Estimated by a model fitted to DFT

With ML-estimated r²SCAN, we obtain for interstitial C diffusion in θ-aluminum oxide (C2/m, no. 12) (4+ charge state) a migration barrier of 1.77 eV. Calculations on interstitial Be diffusion in 4H-silicon carbide (P6₃mc, no. 186) (neutral charge state) with ML-estimated r²SCAN yield a migration barrier of 1.74 eV.